Surrogate-model predictions

Within ML-r2SCAN, the N interstitial, q = -1 in ZrO2 (tetragonal) is found to have a migration enthalpy of 1.11 eV. Within estimated HSE06, Ta_i, q = +2 in ZnS (zinc-blende) is found to have a kinetic barrier to long-range diffusion of 1.16 eV. Within ML-HSE06, a single Ga atom replacing N adjacent to interstitial Cr in wurtzite AlN [P63mc] (remark: shallow levels aren't counted) is found to have a transition level above valence band (+6/+4) of 0.13 eV. Within surrogate r2SCAN, interstitial Cu atoms in charge state -1 in La2O3 [P-3m1] (hexagonal) is found to have a long-range migration barrier of 0.84 eV. Within ML-HSE06, a nearest-neighbor pair of P at a Si site and substitutional Li on the Si sublattice in orthorhombic Si2N2O (remark: shallow levels aren't counted) is found to have a transition level above valence band (-2/-4) of 6.32 eV. Within ML-predicted HSE06, the interstitial Ru atom carrying total charge 0 in HfSiO4 (zircon-type) is found to have a migration energy of 1.08 eV. One Hf atom in place of a host Al atom directly beside one S atom in place of a host O atom in α-Al2O3 was studied in ML-estimated HSE06, where its binding energy (attraction positive) for Hf_Al(+1) + S_O(0) → Hf_Al–S_O(+1) equals 0.09 eV. Mg on the Si sublattice in the first coordination shell of Sn at a site normally held by C in 4H-SiC [P63mc] was studied in ML-predicted HSE06, where its binding energy evaluated at the valence band's top equals 2.18 eV. Within ML-estimated HSE06, a B_Si substitution beside Ag substituting for Si in diamond cubic Si [Fd-3m] is found to have a complex binding energy for total charge 0 of 0.64 eV. Within surrogate HSE06, the nearest-neighbour configuration of an extra Na atom between lattice sites and an empty Ga lattice site in β-Ga2O3 [C2/m] (remark: shallow levels aren't counted) is found to have a E(0/-1) − E_VBM of 1.38 eV. Within ML-predicted HSE06, the Si_Y-Zn_Y complex in cubic Y2O3 (remark: shallow levels aren't counted) is found to have a (+1/0) level measured from the valence band maximum of 1.2 eV. Within ML-HSE06, interstitially diffusing N with charge +5 in polar orthorhombic HfO2 is found to have a hopping barrier for long-range diffusion of 1.02 eV. Within surrogate HSE06, Ga on Si's site next to O on N's site in β-Si3N4 [P63/m] is found to have a binding energy of the neutral pair of 4.87 eV. Re on Zn's site next to Ta on Zn's site in wurtzite ZnO [P63mc] was studied in estimated HSE06 (remark: shallow levels aren't counted), where its energy of the +6/+5 transition above the valence band top equals 0.34 eV. Mobile interstitial Cu, q = 0 in MgO [Fm-3m] (rock-salt) was studied in surrogate r2SCAN, where its migration barrier equals 0.3 eV. The Si-on-Ge substitution next to the Ag_Ge substitutional defect in germanium was studied in ML-HSE06, where its stabilization energy of the pair in Ag_Ge(-1) + Si_Ge(0) → Ag_Ge–Si_Ge(-1) equals 0.07 eV.